ML estimates for known or invented materials (not first-principles results):

crystal & symmetry & system & method & result \\
\hline
HfWMn & Imma & (013) surface & ML-r²SCAN & surface energy 2.7 J m⁻² \\
cubic YAl$_3$N$_4$ & P-43m & - & ML-HSE06 & estimated energy band gap 3.7 eV \\